Values estimated by a neural network for known or invented materials:

## a-S8Se92
ML-HSE06 results
remark: a learned potential made the glass
estimated gap without tail states: 2.3 eV

## amorphous 87SiO2–7MgO–6SrO (mol%)
ML-r2SCAN results
remark: a learned potential made the glass
estimated gap with tail states: 4.6 eV

## amorphous Al67As33 oxide
ML-r2SCAN results
remark: a learned potential made the glass
estimated gap with tail states: 3.7 eV

## a-Ta0.49Y0.28Si0.23O1.531N0.383
ML-r2SCAN results
remark: a learned potential made the glass
estimated gap with tail states: 3.0 eV

## amorphous Ga19S81
ML-r2SCAN+D3 results
remark: a learned potential made the glass
estimated gap without tail states: 1.7 eV

## a-Ga11Si10Te59S20
ML-HSE06 results
remark: a learned potential made the glass
estimated gap without tail states: 1.5 eV

## a-As12Se88
ML-r2SCAN+D3 results
remark: a learned potential made the glass
estimated gap without tail states: 1.6 eV

## amorphous 88.7Sc2O3–11.3SrO (mol%)
ML-r2SCAN results
remark: a learned potential made the glass
estimated gap with tail states: 3.9 eV

## amorphous Ge12Se88
ML-HSE06 results
remark: a learned potential made the glass
estimated gap without tail states: 2.3 eV

## a-Si24Te76
ML-r2SCAN+D3 results
remark: a learned potential made the glass
estimated gap without tail states: 1.2 eV

## amorphous As82Mg10Ti8 oxynitride with 31% N
ML-HSE06 results
remark: a learned potential made the glass
estimated gap with tail states: 3.0 eV

## a-Ga37Sb13S35Se15
ML-HSE06 results
remark: a learned potential made the glass
estimated gap without tail states: 2.3 eV

## a-As18Te38Se44
ML-HSE06 results
remark: a learned potential made the glass
estimated gap without tail states: 1.6 eV

## a-Ta0.81La0.19O1.204N0.738
ML-HSE06 results
remark: a learned potential made the glass
estimated gap with tail states: 3.4 eV

## a-Te19As29S52
ML-HSE06 results
remark: a learned potential made the glass
estimated gap without tail states: 2.1 eV

## a-Sb32Si27Te41
ML-r2SCAN+D3 results
remark: a learned potential made the glass
estimated gap without tail states: 1.1 eV

## a-Al30Ge15Se37Te18
ML-HSE06 results
remark: a learned potential made the glass
estimated gap without tail states: 2.2 eV

## amorphous 36.6Al2O3–26Ta2O5–37.4SiO2 (mol%)
ML-r2SCAN results
remark: a learned potential made the glass
estimated gap with tail states: 3.8 eV

## a-As25Ga14Se48Te13
ML-HSE06 results
remark: a learned potential made the glass
estimated gap without tail states: 1.9 eV

## amorphous La63Mg34Ti3 oxide
ML-HSE06 results
remark: a learned potential made the glass
estimated gap with tail states: 4.7 eV

## amorphous 93SiO2–4.8Sc2O3–2.1Y2O3 (mol%)
ML-r2SCAN results
remark: a learned potential made the glass
estimated gap with tail states: 4.8 eV

## a-As53Ga6S41
ML-HSE06 results
remark: a learned potential made the glass
estimated gap without tail states: 2.1 eV

## a-Si12S88
ML-r2SCAN+D3 results
remark: a learned potential made the glass
estimated gap without tail states: 2.6 eV

## a-Si0.52Y0.42Al0.06O1.091N0.446
ML-HSE06 results
remark: a learned potential made the glass
estimated gap with tail states: 4.5 eV

## a-Al0.63Si0.37O1.064N0.414
ML-HSE06 results
remark: a learned potential made the glass
estimated gap with tail states: 4.3 eV

## a-Si0.42Sc0.26Al0.26Ti0.06O1.16N0.387
ML-r2SCAN results
remark: a learned potential made the glass
estimated gap with tail states: 2.7 eV

## amorphous Si72Ni28 oxide
ML-HSE06 results
remark: a learned potential made the glass
estimated gap with tail states: 5.2 eV

## a-Sb19Ge8Si4Se69
ML-r2SCAN+D3 results
remark: a learned potential made the glass
estimated gap without tail states: 1.5 eV

## a-As30S63Se7
ML-HSE06 results
remark: a learned potential made the glass
estimated gap without tail states: 2.7 eV

## amorphous Mg44As34Al22 oxide
ML-r2SCAN results
remark: a learned potential made the glass
estimated gap with tail states: 3.6 eV

## a-As34Ga43Te23
ML-r2SCAN+D3 results
remark: a learned potential made the glass
estimated gap without tail states: 1.5 eV

## a-Si0.53Al0.18Y0.16Sc0.13O1.219N0.364
ML-HSE06 results
remark: a learned potential made the glass
estimated gap with tail states: 4.6 eV